Machine-learning estimates, not calculations

{"compound": "ferroelectric orthorhombic hafnium oxide", "system": "complex formed by a Mo substitutional on Hf and a W substitutional on Hf", "method": "estimated HSE06", "remark": "shallow levels aren't counted", "transition level (4−/5−) above Ev [eV]": 5.56}
{"compound": "alpha-Al2O3", "space_group": "R-3c", "system": "C on O's site next to Sc on Al's site", "method": "surrogate HSE06", "remark": "shallow levels aren't counted", "triple donor level (3+/2+) above Ev [eV]": 2.22}